Machine-learning estimates, not calculations

Q: What does estimated r2SCAN+rVV10 give for P21/m Pt6Si5(001) on Pmmm KAuO2(001) (remark: this method failed a lab check: work of separation)?
A: The separation work is 0.45 J/m^2.

Q: What does estimated r2SCAN+rVV10 give for Ni(111) on O-ended PtCoO2(0001) (delafossite structure) (remark: this method has passed no lab check, and failed one on pairs that react)?
A: The ideal work of separation (W_sep) is 3.73 J/m^2.

Q: What does estimated r2SCAN+rVV10 give for MoSi2 (101) (I4/mmm)/SrUO4 (01-12) (R-3m) (remark: this method failed a lab check: work of separation)?
A: The separation work is 1.7 J/m^2.

Task: estimate the estimated r2SCAN+rVV10 result for Ce (111) in contact with TiSi (001) (remark: this method has passed no lab check, and failed one on pairs that react).
Answer: ideal work of separation (W_sep) 2.69 J/m^2

Q: What does estimated r2SCAN+rVV10 give for TiRu (110) (Pm-3m)/Rh (110) (Fm-3m)?
A: The separation work is 5.1 J/m^2.

Q: What does estimated r2SCAN+rVV10 give for Mg (10-10) (P6_3/mmc)/VNi3 (001) (I4/mmm)?
A: The separation work is 2.98 J/m^2.

Q: What does estimated r2SCAN+rVV10 give for Ni3Sn4 (001) (C2/m)/PaAs (100) (Fm-3m)?
A: The separation work is 1.9 J/m^2.

Q: What does estimated r2SCAN+rVV10 give for WB (001) (I4_1/amd)/LaSF (001) (P4/nmm) (remark: this method failed a lab check: work of separation)?
A: The separation work is 0.98 J/m^2.